Task: estimate the ML-r2SCAN with hybrid band edges result for the interface between a-Sc₀.₆Nb₀.₄O₁.₉ and GaN (remark: a learned potential made the glass; this method failed a lab check).
Answer: conduction-edge offset (Sc₀.₆Nb₀.₄O₁.₉ relative to GaN) 1.19 eV